Approximate values from a learned model for materials that may not exist (not simulated directly)

ML-r2SCAN+rVV10 with HSE06 band edges run on cubic ZrO2 (111) on top of Bi2O3 (010) finished: valence band lineup (ZrO2 measured from Bi2O3) = -1.19 eV
ML-r2SCAN+rVV10 with HSE06 band edges run on cubic C (111) on top of trigonal Si3N4 (10-10) finished: valence band lineup (C measured from Si3N4) = 0.68 eV
ML-r2SCAN+rVV10 with HSE06 band edges run on HfSe2 (0001) on top of Si (110), coincidence cell 2 finished: valence band lineup (HfSe2 measured from Si) = -0.11 eV
ML-r2SCAN+rVV10 with HSE06 band edges run on tetragonal HfO2 (100) on top of GaSe (0001) (P6_3/mmc) finished: valence band lineup (HfO2 measured from GaSe) = -1.32 eV
ML-r2SCAN+rVV10 with HSE06 band edges run on CuGaS2 (110) on top of tetragonal HfO2 (001) finished: valence band lineup (CuGaS2 measured from HfO2) = 3.30 eV
ML-r2SCAN+rVV10 with HSE06 band edges run on C2/m HgCdO2(11-1) on P63mc ZnO(11-20) finished: valence band lineup (HgCdO2 measured from ZnO) = 0.28 eV
ML-r2SCAN+rVV10 with HSE06 band edges run on Ga2Te5 (101) on top of CuBSe2 (110) finished: valence band lineup (Ga2Te5 measured from CuBSe2) = -0.14 eV
ML-r2SCAN+rVV10 with HSE06 band edges run on F-43m ZnSe(111)A on R-3m RbYS2(11-20) finished: valence band lineup (ZnSe measured from RbYS2) = 0.85 eV
ML-r2SCAN+rVV10 with HSE06 band edges run on FeAs2 (101) on top of MgAs4 (101) finished: valence band lineup (FeAs2 measured from MgAs4) = 0.04 eV
ML-r2SCAN+rVV10 with HSE06 band edges run on 4H SiC (11-20) on top of cubic CdS (110) finished: valence band lineup (SiC measured from CdS) = 0.32 eV
ML-r2SCAN+rVV10 with HSE06 band edges run on CaTe (100) on top of Cu2HgSiTe4 (001) finished: valence band lineup (CaTe measured from Cu2HgSiTe4) = -0.42 eV
ML-r2SCAN+rVV10 with HSE06 band edges run on cubic SrZrO3 (110) on top of ZnAl2S4 (110) finished: valence band lineup (SrZrO3 measured from ZnAl2S4) = -0.98 eV